Predictions of a model fitted to DFT for known or invented materials (not first-principles results):

crystal & theory & Ev(film) - Ev(substrate) [eV] \\
\hline
calcium telluride (100) deposited on rubidium iodate (11-20) & ML-r2SCAN+rVV10 with HSE06 band edges & 2.77 \\